cubic BiBaCs (F-43m)
functional: ML-r2SCANh
predicted Eg^dir: 1.71 eV

orthorhombic Dy2Ca2O5 (Ima2)
functional: ML-HSE06
remark: 4f levels left out
predicted Eg^dir: 4.89 eV

triclinic C12H7Cl4NO2S (P-1)
functional: ML-r2SCAN+U+rVV10
predicted Eg^dir: 3.34 eV

monoclinic Mn2Mg3RbO8 (C2/m)
functional: ML-r2SCAN
predicted Eg^dir: 0.54 eV

monoclinic MoMgYLiN4 (P2_1/c)
functional: ML-r2SCAN
predicted Eg^dir: 2.63 eV

rhombohedral K2CaMo2O8 (R-3m)
functional: ML-HSE06
predicted Eg^dir: 5.94 eV

hexagonal LiKGe2Te3 (P6_3/mmc)
functional: ML-r2SCANh
predicted Eg^dir: 1.71 eV

BaNb2O6 (C2221)
functional: ML-HSE06
predicted Eg^dir: 4.50 eV